# A fitted model's guesses for materials that may not exist (not simulated directly)

Formula; Symmetry; Method; C11 [GPa]
MoCuZnSnSe4; I-4; ML-r2SCAN+rVV10; 86
DyPd2Al; Pnma; ML-r2SCAN; 160
In9NpMgB3O22; P1; ML-r2SCAN; 255
Mg3SbTe; Pm-3m; ML-r2SCAN+rVV10; 67
InZnPd6; Fm-3m; ML-r2SCAN; 174
CrSi5Zn4; P4/mmm; ML-r2SCAN; 178
BaNa3B5O10; P-1; ML-r2SCAN; 96
TlInLa2; Amm2; ML-r2SCAN; 74
Lu10Ge3Sb3; P-62m; ML-r2SCAN; 161
Ta2InCuS4; P3m1; ML-r2SCAN+rVV10; 188
GaMoHf2; P4/mmm; ML-r2SCAN; 239
Ni6P9Ir2Ru10; Immm; ML-r2SCAN; 397